ML estimates (not simulated directly).

When tetragonal CoIrP2Sr (I-4m2) is calculated with ML-DFT (r2SCAN), the unscreened plasma energy of free electrons is 3.93 eV.
When tetragonal Bi2Rh2Sr (I4mm) is calculated with ML-r²SCAN+rVV10, the unscreened plasma energy of free electrons is 3.62 eV.
We ran ML-DFT (r2SCAN) on tetragonal Au4CuPd4 (I4/mmm) and found that its unscreened plasma energy of free electrons is 6.25 eV.
We ran ML-DFT (r2SCAN) on La2Y5Pt3Au (Cm) and found that its unscreened plasma energy of free electrons is 2.15 eV.
We ran ML-DFT (r2SCAN) on tetragonal Ga2GeZr5 (I4/mcm) and found that its unscreened plasma energy of free electrons is 2.35 eV.
We ran ML-DFT (r2SCAN) on orthorhombic BaCa2Ga3Pd2Si6 (Immm) and found that its unscreened plasma energy of free electrons is 3.48 eV.
We ran ML-DFT (r2SCAN) on LaMg2TiAl4Ag6 (P2/c) and found that its unscreened plasma energy of free electrons is 3.14 eV.
When tetragonal AlPd4Sc5 (P4/mmm) is calculated with ML-DFT (r2SCAN), the unscreened plasma energy of free electrons is 5.08 eV.
We ran ML-DFT (r2SCAN) on Sr2ZnAgN (C2/m) and found that its unscreened plasma energy of free electrons is 2.91 eV.
We ran ML-DFT (r2SCAN) on hexagonal AuCu3Sr2 (P-6m2) and found that its unscreened plasma energy of free electrons is 5.03 eV.
When tetragonal CaGa9In2V2 (P4/mbm) is calculated with ML-DFT (r2SCAN), the unscreened plasma energy of free electrons is 2.68 eV.
When monoclinic Ca2In2Pd5Zn9 (P21/m) is calculated with ML-DFT (r2SCAN), the unscreened plasma energy of free electrons is 4.71 eV.
When orthorhombic ErGeZn (Cmcm) is calculated with ML-DFT (r2SCAN), the unscreened plasma energy of free electrons is 4.04 eV.
We ran ML-DFT (r2SCAN) on monoclinic Fe6MoNb3Pd3W4 (Pc) and found that its unscreened plasma energy of free electrons is 2.54 eV.
We ran ML-DFT (r2SCAN) on hexagonal GeHHf4P2 (P-6m2) and found that its unscreened plasma energy of free electrons is 3.74 eV.
We ran ML-DFT (r2SCAN) on hexagonal Nb3Pd5Rh5Ta3 (P-6m2) and found that its unscreened plasma energy of free electrons is 3.22 eV.
When monoclinic CuGa3In2 (Cm) is calculated with ML-DFT (r2SCAN), the unscreened plasma energy of free electrons is 7.25 eV.
When cubic Al2La (Fd-3m) is calculated with ML-DFT (r2SCAN), the unscreened plasma energy of free electrons is 3.78 eV.
We ran ML-DFT (r2SCAN) on orthorhombic Al9In2Ir3 (Immm) and found that its unscreened plasma energy of free electrons is 3.98 eV.
When cubic PtRhSi (F-43m) is calculated with ML-DFT (r2SCAN), the unscreened plasma energy of free electrons is 6.99 eV.
We ran ML-r²SCAN+rVV10 on monoclinic Ag3BaSb2 (C2/m) and found that its unscreened plasma energy of free electrons is 2.42 eV.
When monoclinic Al2Ca3In2 (C2/m) is calculated with ML-DFT (r2SCAN), the unscreened plasma energy of free electrons is 3.58 eV.
When HfVNb (C2/m) is calculated with ML-DFT (r2SCAN), the unscreened plasma energy of free electrons is 3.23 eV.
When Y2Ni6SbB (R-3m) is calculated with ML-DFT (r2SCAN), the unscreened plasma energy of free electrons is 2.66 eV.
When tetragonal Cs5Sn19 (I4/m) is calculated with ML-DFT (r2SCAN), the unscreened plasma energy of free electrons is 1.92 eV.
We ran ML-DFT (r2SCAN) on tetragonal AuCLa2Pt (P4/mmm) and found that its unscreened plasma energy of free electrons is 4.87 eV.
We ran ML-DFT (r2SCAN) on tetragonal Cr2Ni2Sm (I4/mmm) and found that its unscreened plasma energy of free electrons is 3.06 eV.
When orthorhombic Ba2Sr (Fmmm) is calculated with ML-DFT (r2SCAN), the unscreened plasma energy of free electrons is 2.01 eV.
When hexagonal AsHf2Sb3Ti12 (P-62m) is calculated with ML-DFT (r2SCAN), the unscreened plasma energy of free electrons is 1.98 eV.
When Ca2FeCo8As7 (I4/mmm) is calculated with ML-DFT (r2SCAN), the unscreened plasma energy of free electrons is 2.99 eV.
When orthorhombic CdGa16Y7 (Amm2) is calculated with ML-DFT (r2SCAN), the unscreened plasma energy of free electrons is 3.68 eV.
We ran ML-DFT (r2SCAN) on VMnNiCu (Pmmm) and found that its unscreened plasma energy of free electrons is 3.69 eV.